Machine-learning estimates, not calculations

With surrogate HSE06, we obtain for interstitial F next to interstitial Li in wurtzite GaN (P63mc) a pair binding energy (positive if bound) for (F_i–Li_i) (q = +2) formed from F_i (q = +1) + Li_i (q = +1) of 0.01 eV.
Calculations on Al at a substitutional site complexed with a Mn interstitial defect (Al_Si–Mn_i) in elemental silicon with ML-predicted HSE06 yield a pair binding energy (positive if bound) for (Al_Si–Mn_i) (q = 0) formed from Al_Si (q = -1) + Mn_i (q = +1) of 0.73 eV.
With ML-estimated HSE06, we obtain for a N dopant on an O site complexed with a Cl interstitial defect (N_O–Cl_i) in cuprite (red copper oxide) a pair binding energy (positive if bound) for (N_O–Cl_i) (q = 0) formed from N_O (q = -1) + Cl_i (q = +1) of 1.5 eV.
Calculations on B at a substitutional site complexed with a Fe interstitial defect (B_C–Fe_i) in carbon (Fd-3m) with ML-estimated HSE06 yield a pair binding energy (positive if bound) for neutral pair from neutral constituents of 5.19 eV.
With ML-estimated HSE06, we obtain for a Cd dopant on a Si site complexed with a Zn dopant on a Si site (CdSi–ZnSi) in quartz (silicon(IV) oxide) (P3221) (remark: shallow levels aren't counted) a (0/−) thermodynamic transition level below the conduction band edge of 5.72 eV.
Calculations on C on O's site next to Na on Ga's site in β-Ga2O3 (C2/m) with ML-predicted HSE06 (remark: shallow levels aren't counted) yield a (2+/0) thermodynamic transition level above the valence band edge of 3.09 eV.
With ML-predicted HSE06, we obtain for interstitial W (W_i) diffusion in θ-aluminum(III) oxide (q = +6) a migration barrier of 2.4 eV.
Calculations on an Y dopant on a Zn site complexed with a N interstitial defect (Y_Zn–N_i) in zinc monoxide with ML-estimated HSE06 yield a pair binding energy (positive if bound) for (Y_Zn–N_i) (q = +2) formed from Y_Zn (q = +1) + N_i (q = +1) of -0.41 eV.
Calculations on an I dopant on an O site complexed with a Be interstitial defect (I_O–Be_i) in hafnium zirconate (Pc) (chemically ordered alloy) with ML-predicted HSE06 (remark: shallow levels aren't counted) yield a (5+/3+) thermodynamic transition level above the valence band edge of 0.8 eV.
Calculations on a S dopant on a Si site complexed with a Cl interstitial defect (S_Si–Cl_i) in 4H-carborundum with surrogate HSE06 (remark: shallow levels aren't counted) yield a (3+/+) thermodynamic transition level above the valence band edge of 0.84 eV.
Calculations on an I dopant on a Se site complexed with a H interstitial defect (I_Se–H_i) in 2H-tungsten(IV) selenide (P63/mmc) with ML-estimated HSE06 (remark: shallow levels aren't counted) yield a (2+/+) thermodynamic transition level below the conduction band edge of 0.61 eV.
Calculations on a Si dopant on a Ga site complexed with a K interstitial defect (Si_Ga–K_i) in gallium monoarsenide with ML-estimated HSE06 yield a pair binding energy (positive if bound) for (Si_Ga–K_i) (q = +2) formed from Si_Ga (q = +1) + K_i (q = +1) of -0.32 eV.
With estimated HSE06, we obtain for an In dopant on a Hf site complexed with the Si vacancy (InHf–VSi) in zircon-type hafnium(IV) silicate (remark: shallow levels aren't counted) an acceptor ionization energy (0/−) of 1.08 eV.
Calculations on a Mn dopant on a Ge site complexed with a Te dopant on an O site (MnGe–TeO) in tetragonal germanium(IV) oxide with ML-estimated HSE06 yield a pair binding energy (positive if bound) for (Mn_Ge–Te_O) (q = 0) formed from Mn_Ge (q = 0) + Te_O (q = 0) of 0.54 eV.
Calculations on a Ge dopant on a Ca site complexed with a Be interstitial defect (Ge_Ca–Be_i) in alpha-calcium difluoride with ML-estimated HSE06 (remark: shallow levels aren't counted) yield a (4+/2+) thermodynamic transition level above the valence band edge of 3.84 eV.
Calculations on a Cd dopant on a Zn site complexed with the Zn vacancy (CdZn–VZn) in indium gallium zinc oxide (P2/m) (chemically ordered alloy) with ML-HSE06 yield a pair binding energy (positive if bound) for p-type limit, EF = Ev of 0.38 eV.
With ML-predicted HSE06, we obtain for a Ca dopant on a Hf site complexed with an I dopant on an O site (CaHf–IO) in monoclinic hafnium(IV) oxide a pair binding energy (positive if bound) for (Ca_Hf–I_O) (q = +5) formed from Ca_Hf (q = 0) + I_O (q = +5) of 2.31 eV.
Calculations on interstitial I (I_i) diffusion in bixbyite diindium trioxide (q = +1) with ML-HSE06 yield a migration barrier of 1.25 eV.
Calculations on a La dopant on a Sn site complexed with a Ti dopant on a Sn site (LaSn–TiSn) in rutile tin(IV) oxide (P42/mnm) with ML-HSE06 yield a pair binding energy (positive if bound) for EF = Ev + Eg/2 of 0.33 eV.
With ML-estimated HSE06, we obtain for a pair made of Cr at an interstitial site and a substitutional B impurity at the Zn site in zincblende ZnS (F-43m) a pair binding energy (positive if bound) for (B_Zn–Cr_i) (q = 0) formed from B_Zn (q = +1) + Cr_i (q = -1) of 1.32 eV.
Calculations on a P dopant on a Si site complexed with a Sc dopant on a Si site (PSi–ScSi) in sinoite (disilicon dinitride oxide) with ML-predicted HSE06 yield a pair binding energy (positive if bound) for (P_Si–Sc_Si) (q = +1) formed from P_Si (q = +1) + Sc_Si (q = 0) of 0.6 eV.
Calculations on Fe migration by the interstitial mechanism in AlN (P63mc) (wurtzite, charge +1) with ML-estimated r2SCAN yield a migration barrier of 1.22 eV.
Calculations on interstitial vanadium diffusion in monoclinic zirconium(IV) oxide (q = +5) with estimated r2SCAN yield a migration barrier of 1.96 eV.
With ML-HSE06, we obtain for a Ga dopant on a Si site complexed with a Li interstitial defect (Ga_Si–Li_i) in beta-trisilicon tetranitride (remark: shallow levels aren't counted) a (0/2−) thermodynamic transition level above the valence band edge of 5.2 eV.